Predictions of a model fitted to DFT for real and hypothetical materials:

ML-r2SCAN run on intermetallic ErNiSn [P-62m, hexagonal] finished: resistivity at 300 K = 27.9 μΩ cm
ML-PBEsol run on Ni8Si2B3 [Pmmn, orthorhombic] finished: resistivity at 300 K = 26.1 μΩ cm
ML-r2SCAN run on manganese iron boride Mn3FeB2 [Fmm2, orthorhombic] finished: resistivity at 300 K = 52 μΩ cm
ML-r2SCAN run on Mn3Fe15Ni4Rh2 [P1] finished: resistivity at 300 K = 18.6 μΩ cm
ML-r2SCAN run on Dy2InGe2 [P4/mbm] finished: resistivity at 300 K = 46.3 μΩ cm
ML-r2SCAN run on intermetallic ScTi4Zn2Tc2 [Cmcm, orthorhombic] finished: resistivity at 300 K = 54 μΩ cm
ML-r2SCAN run on intermetallic Ca2Au2Ga [Immm, orthorhombic] finished: resistivity at 300 K = 24.6 μΩ cm
ML-r2SCAN run on YbAuPt [Fmm2] finished: resistivity at 300 K = 21.1 μΩ cm
ML-PBEsol with spin–orbit coupling run on Y4ZnS3 [P2/m] finished: resistivity at 300 K = 47 μΩ cm
ML-r2SCAN run on chromium germanide CrGe2 [R-3m, rhombohedral] finished: resistivity at 300 K = 69 μΩ cm
ML-r2SCAN run on MnAs3N4 [Pm-3m, cubic] finished: resistivity at 300 K = 27.6 μΩ cm
ML-r2SCAN run on intermetallic Y2In3Ga2 [Cmmm, orthorhombic] finished: resistivity at 300 K = 26.5 μΩ cm
ML-PBEsol run on lithium cobalt germanide LiCoGe [P-6m2, hexagonal] finished: resistivity at 300 K = 22.6 μΩ cm
ML-PBEsol with spin–orbit coupling run on lanthanum yttrium molybdenum nitride La12YMo2N6 [R-3, rhombohedral] finished: resistivity at 300 K = 162 μΩ cm
ML-r2SCAN run on hafnium telluride Hf3Te4 [P6_3/m, hexagonal] finished: resistivity at 300 K = 104 μΩ cm
ML-r2SCAN run on niobium manganese iron germanide NbMnFeGe [F-43m, cubic] finished: resistivity at 300 K = 43.0 μΩ cm
ML-r2SCAN run on LaRhGe2 [Immm] finished: resistivity at 300 K = 52 μΩ cm
ML-r2SCAN run on Mg17Ga12 [I-43m] finished: resistivity at 300 K = 22.8 μΩ cm
ML-r2SCAN run on intermetallic Tc3Os [P6_3/mmc, hexagonal] finished: resistivity at 300 K = 15.9 μΩ cm
ML-PBEsol run on intermetallic Mo4Nb3Al17 [P321, trigonal] finished: resistivity at 300 K = 28.8 μΩ cm
ML-r2SCAN run on Fe15Ni3P8Pt6 [R-3m] finished: resistivity at 300 K = 75 μΩ cm
ML-r2SCAN run on Pa10Si6B [P-31m, trigonal] finished: resistivity at 300 K = 114 μΩ cm
ML-r2SCAN run on SmNiBC [P4/nmm, tetragonal] finished: resistivity at 300 K = 19.4 μΩ cm
ML-r2SCAN run on intermetallic Pd2MnPb [Fm-3m, cubic] finished: resistivity at 300 K = 19.3 μΩ cm